# A fitted model's guesses for materials that may not exist

[ML-r2SCAN+rVV10] amorphous Y45Si41Nb14 oxide (remark: a learned potential made the glass): Young's modulus = 92 GPa
[ML-r2SCAN on a learned potential's paths] Ba2 F2 Mn2 O1 S2 (space group #139), F vacancy diffusion, ion charge: -1, path: the easiest: Em = 0.55 eV
[ML-DFT-r2SCAN] ScNiSi on Si(111), with segregated Se: interfacial energy = 0.38 J m⁻²
[an ML model of the study of adsorption in HSE06 (starting from r2SCAN's structures)] Zr3Ni4In2 (space group P-3m1), (01-12) surface: hydrogen adsorption energy calculated with the HSE06 hybrid functional = -1.07 eV